Surrogate-model predictions for possibly hypothetical materials.

Within ML-r²SCAN+rVV10 shifted to the HSE06 gap, Cs4K4AtBr7 (space group P2_1, #4) is found to have an onset of direct absorption at 10 per μm of 5.63 eV.
Within ML-r²SCAN shifted to the HSE06 gap, Ba2TeF8 (space group Imm2, #44) is found to have an onset of direct absorption at 10 per μm of 6.46 eV.
Within ML-r²SCAN+rVV10 shifted to the HSE06 gap, SrPaBr6 (space group C2/c, #15) is found to have an onset of direct absorption at 10 per μm of 6.09 eV.
Within ML-r²SCAN+U shifted to the HSE06 gap, NiU2O6 (space group P321, #150) is found to have an onset of direct absorption at 10 per μm of 4.69 eV.
Within ML-r²SCAN shifted to the HSE06 gap, MnV3AgSe2O13 (space group C2/m, #12) is found to have an onset of direct absorption at 10 per μm of 2.75 eV.
Within ML-r²SCAN shifted to the HSE06 gap, Cu2SrF8 (space group C2/m) is found to have an onset of direct absorption at 10 per μm of 3.65 eV.
BaNb2N4 (space group Cc, #9) was studied in ML-r²SCAN shifted to the HSE06 gap, where its onset of direct absorption at 10 per μm equals 3.64 eV.
Within ML-r²SCAN shifted to the HSE06 gap, La2CuThO6 (space group P1) is found to have an onset of direct absorption at 10 per μm of 3.91 eV.
BiScCr2O6 (space group Pmn21) was studied in ML-r²SCAN+U shifted to the HSE06 gap, where its onset of direct absorption at 10 per μm equals 4.21 eV.
K2TcF4I2 (space group P-1, #2) was studied in ML-r²SCAN+rVV10 shifted to the HSE06 gap, where its onset of direct absorption at 10 per μm equals 3.49 eV.
Sc2SnS4 (space group R-3m, #166) was studied in ML-r²SCAN+rVV10 shifted to the HSE06 gap, where its onset of direct absorption at 10 per μm equals 2.47 eV.
Na2GaF5 (space group P4/mmm, #123) was studied in ML-r²SCAN shifted to the HSE06 gap, where its onset of direct absorption at 10 per μm equals 9.06 eV.
KCaIrH6 (space group F-43m, #216) was studied in ML-r²SCAN shifted to the HSE06 gap + spin-orbit coupling, where its onset of direct absorption at 10 per μm equals 5.64 eV.
Within ML-r²SCAN shifted to the HSE06 gap + spin-orbit coupling, Ba2AlF7 (space group C2/c) is found to have an onset of direct absorption at 10 per μm of 9.57 eV.
Within ML-r²SCAN shifted to the HSE06 gap + spin-orbit coupling, Ag2Pb3Cl8 (space group P-1, #2) is found to have an onset of direct absorption at 10 per μm of 4.04 eV.
Within ML-r²SCAN+U shifted to the HSE06 gap, MgMnGe2O6 (space group C2/c, #15) is found to have an onset of direct absorption at 10 per μm of 5.55 eV.
Rb3Y2BiSe6 (space group P2_1/c, #14) was studied in ML-r²SCAN+rVV10 shifted to the HSE06 gap, where its onset of direct absorption at 10 per μm equals 3.37 eV.
Si17H14FIO2S (space group P-1, #2) was studied in ML-r²SCAN+rVV10 shifted to the HSE06 gap, where its onset of direct absorption at 10 per μm equals 3.11 eV.
Within ML-r²SCAN shifted to the HSE06 gap, CaBeO2 (space group I-42d) is found to have an onset of direct absorption at 10 per μm of 7.16 eV.
Within ML-r²SCAN shifted to the HSE06 gap, SrNb4ZnF15 (space group P1, #1) is found to have an onset of direct absorption at 10 per μm of 1.88 eV.
Within ML-r²SCAN+rVV10 shifted to the HSE06 gap, B7Te3AsP8 (space group P-1, #2) is found to have an onset of direct absorption at 10 per μm of 2.29 eV.
O14H18Br2F2N2 (space group P-1, #2) was studied in ML-r²SCAN+rVV10 shifted to the HSE06 gap, where its onset of direct absorption at 10 per μm equals 6.98 eV.
C8H7N3O2 (space group P-1, #2) was studied in ML-r²SCAN+rVV10 shifted to the HSE06 gap, where its onset of direct absorption at 10 per μm equals 3.62 eV.
Hf3O3N2 (space group Cmcm, #63) was studied in ML-r²SCAN shifted to the HSE06 gap, where its onset of direct absorption at 10 per μm equals 5.02 eV.